Values estimated by a neural network for known or invented materials

orthorhombic Sr3Te4 [#43]
functional: ML-r²SCAN+rVV10
largest gap in the phonon spectrum: 5 1/cm

hexagonal Hf3LaN4 [#194]
functional: ML-r²SCAN
largest gap in the phonon spectrum: 173 1/cm

Sc3AgGa2 [P4/mmm]
functional: ML-r²SCAN
largest gap in the phonon spectrum: 6 1/cm

orthorhombic Fe3B4 [#71]
functional: ML-r²SCAN
largest gap in the phonon spectrum: 97 1/cm

tetragonal HfH2P2O8 [#110]
functional: ML-r²SCAN
largest gap in the phonon spectrum: 2232 1/cm

Y2MnCo2 [Cmce]
functional: ML-r²SCAN
largest gap in the phonon spectrum: 0 1/cm

tetragonal VSmNaKO5 [#129]
functional: ML-r²SCAN
largest gap in the phonon spectrum: 159 1/cm

monoclinic USmNaO5 [#14]
functional: ML-r²SCAN
largest gap in the phonon spectrum: 18 1/cm

triclinic ZnSr2B6O12 [#2]
functional: ML-r²SCAN
largest gap in the phonon spectrum: 126 1/cm

cubic Zn4Te3S [#215]
functional: ML-r²SCAN
largest gap in the phonon spectrum: 42 1/cm

Mg2HfN3 [Cmc21]
functional: ML-r²SCAN
largest gap in the phonon spectrum: 33 1/cm

cubic In3RuY4 [#229]
functional: ML-r²SCAN
largest gap in the phonon spectrum: 4 1/cm

orthorhombic Be6MgGe2Se9 [#31]
functional: ML-r²SCAN+rVV10
largest gap in the phonon spectrum: 108 1/cm

tetragonal Ag2BaO2 [#82]
functional: ML-r²SCAN
largest gap in the phonon spectrum: 96 1/cm

orthorhombic Co14Fe3O19 [#65]
functional: ML-r²SCAN+U
largest gap in the phonon spectrum: 0 1/cm

orthorhombic MoSnTeO6 [#18]
functional: ML-r²SCAN+U+rVV10
largest gap in the phonon spectrum: 128 1/cm

HfSi3As4O18 [Cm]
functional: ML-r²SCAN
largest gap in the phonon spectrum: 164 1/cm

triclinic Ta2NiF12 [#2]
functional: ML-r²SCAN+U+rVV10
largest gap in the phonon spectrum: 95 1/cm

triclinic Au2ZnTi2MgF16 [#2]
functional: ML-r²SCAN+U
largest gap in the phonon spectrum: 23 1/cm

MgMo3F20 [C2/m]
functional: ML-r²SCAN+U
largest gap in the phonon spectrum: 125 1/cm

C16H13NO [P-6]
functional: ML-r²SCAN+rVV10
largest gap in the phonon spectrum: 1404 1/cm

tetragonal SnHg2SiP4 [#82]
functional: ML-r²SCAN
largest gap in the phonon spectrum: 88 1/cm

orthorhombic MnCuY2O6 [#44]
functional: ML-r²SCAN+U
largest gap in the phonon spectrum: 0 1/cm

KBOF2 [P21/c]
functional: ML-r²SCAN+rVV10
largest gap in the phonon spectrum: 126 1/cm

orthorhombic BeLi2Cl4 [#62]
functional: ML-r²SCAN
largest gap in the phonon spectrum: 144 1/cm

hexagonal FeYAs [#194]
functional: ML-r²SCAN
largest gap in the phonon spectrum: 6 1/cm

hexagonal Ta7YO19 [#188]
functional: ML-r²SCAN
largest gap in the phonon spectrum: 29 1/cm

rhombohedral Sc9Tl7O24 [#148]
functional: ML-r²SCAN
largest gap in the phonon spectrum: 4 1/cm

orthorhombic CaI2 [#58]
functional: ML-r²SCAN+rVV10
largest gap in the phonon spectrum: 23 1/cm

monoclinic PdTi2O6 [#12]
functional: ML-r²SCAN+U+rVV10
largest gap in the phonon spectrum: 0 1/cm

La2Y3ZnCr3Te9Se4 [P-1]
functional: ML-r²SCAN+rVV10
largest gap in the phonon spectrum: 6 1/cm

monoclinic SnSiO3 [#14]
functional: ML-r²SCAN+rVV10
largest gap in the phonon spectrum: 109 1/cm